Estimated by a model fitted to DFT

| Compound | Space group | System | Functional | Remark | CBM-referenced depth of ε(+2/+1) [eV] |
|---|---|---|---|---|---|
| C | Fd-3m | 1NN complex of the Al-on-C substitution with Br at a site normally held by C | ML-predicted HSE06 | shallow levels aren't counted | 3.32 |